Estimates, from a fitted model

# ML-estimated formation enthalpy [eV/atom]; ML-estimated coefficient of thermal conductivity [W/m·K]; ML-estimated Youngs modulus [GPa]
ZrHgO3 | -2.42 3.11 141
CaFe4O7 | -1.99 5.6 161
PCl3O4 | -0.96 2.55 16.4
Co2C3O4 (P21/c) | -0.87 9.0 67
CrH2 | -0.05 20.6 173
Sn3PtS7 | -0.50 2.83 66
S2CoNi9 (P6/mmm) | -0.20 14.7 183
LaSb11 | -0.25 6.8 61
Cs2ErFeNi3S7 | -1.10 1.22 51
BaY2O4 | -3.68 2.62 158
Ba3La2Ge3 | -0.70 0.92 46.5
Ni2Ge (I4/mcm, tetragonal) | -0.31 22.7 139
Nb2Si (I4/mcm, tetragonal) | -0.61 28.6 296
Sb2IrI3O3F13 | -1.67 0.93 26.6
Zr2VSn | -0.45 11.2 122
Na0.15CoC0.85O3 | -1.51 4.09 135
SnCl4 | -1.07 1.25 11.8
SbS2 | -0.25 2.02 42.5
Rb2PdCl4 | -1.65 1.15 18.3
Dy2In2Si2Cl2O9 | -2.90 3.36 127
GeRuS4 | -0.50 9.2 89
IrI3 | -0.22 2.01 34.0
Na4CoAg2SbAs2 | -0.35 1.05 46.3
Al2Sn3 | -0.03 32.9 65
ZnFe4P2O12 | -2.06 4.37 152
K4CrBr3O11 | -1.04 0.95 27.2
PtBr2 (Pnma, orthorhombic) | -0.32 3.42 21.8
I2O7 (C2/c, monoclinic) | -0.15 5.6 57
Co0.3Ni0.7As2.92 | -0.21 10.3 162
Os3Te4Yb2 | -0.57 2.41 86
Rb2C4O9 (P-1) | -1.69 1.52 27.7
Gd13Sn5 | -0.63 3.23 74